Surrogate-model predictions for possibly hypothetical materials.

hexagonal calcium chromite (P63/mmc) by ML-r2SCAN meta-GGA → phonon contribution to the Helmholtz free energy (T = 1000 K) -172 meV per atom
Rb2SnO2 (P212121) by ML-r2SCAN meta-GGA → phonon contribution to the Helmholtz free energy (T = 1000 K) -421 meV per atom
trigonal Sm2O2(TiN2) (P-3m1) by ML-r2SCAN meta-GGA → phonon contribution to the Helmholtz free energy (T = 1000 K) -242 meV per atom
monoclinic CdZn2Te3 (Cc) by ML-r2SCAN+rVV10 → phonon contribution to the Helmholtz free energy (T = 1000 K) -495 meV per atom
orthorhombic BaYNaTe3 (Cmcm) by ML-r2SCAN+rVV10 → phonon contribution to the Helmholtz free energy (T = 1000 K) -519 meV per atom
hexagonal GdSeF (P63/mmc) by ML-r2SCAN meta-GGA → phonon contribution to the Helmholtz free energy (T = 1000 K) -394 meV per atom
rhombohedral RhSeF (R3m) by ML-r2SCAN+rVV10 → phonon contribution to the Helmholtz free energy (T = 1000 K) -330 meV per atom
monoclinic CoTi2S4 (C2/m) by ML-r2SCAN meta-GGA → phonon contribution to the Helmholtz free energy (T = 1000 K) -297 meV per atom